Crystal  Symmetry  Case  Method  Remark  Result
Ag(111)/ML WSe2  -  -  ML-r2SCAN+rVV10  -  unrelaxed separation energy per unit area 0.64 J m⁻²
Ba-In-Ag-Bi compound Ba3InAg4Bi3  Cm  -  ML-HSE06 with spin-orbit coupling  -  estimated energy gap 0.00 eV
scandium indium sulfide Sc3InS6  R3  S vacancy hopping, ion charge: 2, path: the easiest  ML-r2SCAN+rVV10 on a learned potential's paths  -  E_mig 1.15 eV
P63mc ZnO(11-20) on a F-43m CdS(110) substrate  -  -  ML-r2SCAN+rVV10 with HSE06 band edges  -  valence band offset Ev(ZnO) − Ev(CdS) -0.61 eV
HfPd6Te  P-3m1  -  ML-r2SCAN  -  plasma energy ħω_p 3.54 eV
YNaRbCsCl6  P4/nmm  -  ML-HSE06  -  estimated energy gap 6.33 eV
glassy (P2O5)0.274(TiO2)0.395(SiO2)0.331  -  -  ML-r2SCAN with HSE06's shift  a learned potential made the glass; this method failed a lab check  estimated Tauc gap 4.36 eV
titanium beryllium germanide TiBeGe  P63/mmc  (20-23) surface plane  ML-r2SCAN  -  surface energy γ 1.80 J m⁻²
NbPd3/Si(111), with segregated Al  -  -  ML-r2SCAN with HSE06 band edges  this method failed a lab check  φBn 0.62 eV
glassy Sc27Ge12Te28Se33  -  -  ML-r2SCAN+rVV10  a learned potential made the glass  E-modulus 33.9 GPa
yttrium zinc selenide Y2ZnSe4  Fd-3m  V_Y×, μ_Y at the Y-rich limit  ML-r2SCAN+rVV10  -  E_form 8.52 eV
silver dysprosium technetium oxide Ag2DyTcO6  P-4m2  (110) surface plane  ML-r2SCAN  4f levels left out  valence band maximum below the vacuum level 5.88 eV
Fr3V3O8  P-3m1  -  ML-r2SCAN+U  without LO-TO splitting  top zone-centre optical mode 942 1/cm
ScPd/AlSb(110)  -  -  ML-r2SCAN  -  interfacial energy 0.19 J m⁻²
Bi(01-12)/ML ZrSe2  -  -  ML-r2SCAN+rVV10  -  unrelaxed separation energy per unit area 0.37 J m⁻²
(010) La4O3N2 surface  Cmcm  -  ML-r2SCAN  -  valence band maximum below the vacuum level 3.47 eV